Estimates for ideal, clean interfaces

* P63/mmc Dy(0001) on Fd-3m Ti2C(110): ML-predicted r2SCAN+rVV10 work of separation 3.46 J/m2